Ca$_3$In$_2$MoO$_9$ [P$\bar{3}$m1] by ML-r2SCAN meta-GGA -> energy of formation -2.4 eV/atom
LiLa$_2$K$_2$ [P4/mbm] by ML-r2SCAN meta-GGA -> energy of formation 0.1 eV/atom
SrMgAsZn [R3m] by ML-r2SCAN meta-GGA -> energy of formation -0.7 eV/atom
Ce$_3$(SbO$_3$)S$_3$ [P$\bar{1}$] by ML-r2SCAN meta-GGA -> energy of formation -2.7 eV/atom
La$_2$PHBr$_2$ [Ibam] by ML-HSE06 hybrid DFT -> energy of formation -1.7 eV/atom
SnTaSe$_2$ [P$\bar{6}$m2] by ML-r²SCAN+rVV10 -> energy of formation -0.7 eV/atom
PaOsAl$_2$ [P2$_1$/m] by ML-r2SCAN meta-GGA -> energy of formation -0.5 eV/atom
Ti$_3$Au$_4$Zn$_2$ [P$\bar{3}$m1] by ML-r2SCAN meta-GGA -> energy of formation -0.4 eV/atom